Estimated by a model fitted to DFT

Task: estimate the ML-predicted r²SCAN+rVV10 result for YPd3 (100) covered by ThSe (100).
Answer: interfacial work of separation 2.9 J/m^2

Task: estimate the ML-predicted r²SCAN+rVV10 result for NaCl (100) covered by Y2C (10-14) (remark: this method failed a lab check: work of separation).
Answer: interfacial work of separation 0.29 J/m^2

Task: estimate the ML-predicted r²SCAN+rVV10 result for the MoSi-terminated Mo3Si (001) (A15 type)/Ce (111) interface (remark: this method has passed no lab check, and failed one on pairs that react).
Answer: interfacial work of separation 3.18 J/m^2

Q: What does ML-predicted r²SCAN+rVV10 give for the MgTiO3 (0001) (ilmenite type)/Ag (001) interface (remark: this method failed a lab check: a work of adhesion's change between two substrates)?
A: The interfacial work of separation is 0.73 J/m^2.

Task: estimate the ML-predicted r²SCAN+rVV10 result for BiO2 (100) covered by Ti3Ge (101) (remark: this method failed a lab check: work of separation).
Answer: interfacial work of separation 4.28 J/m^2

Q: What does ML-predicted r²SCAN+rVV10 give for W5Si3 (110) covered by Cu2SnTe3 (010)?
A: The interfacial work of separation is 2.26 J/m^2.

Q: What does ML-predicted r²SCAN+rVV10 give for hexagonal CdS (0001)B covered by NiMnSb (111) (remark: this method failed a lab check: work of separation)?
A: The interfacial work of separation is 1.85 J/m^2.

Q: What does ML-predicted r²SCAN+rVV10 give for the MoN (0001) (δ-MoN type)/Be (0001) interface (remark: this method has passed no lab check, and failed one on pairs that react)?
A: The interfacial work of separation is 3.68 J/m^2.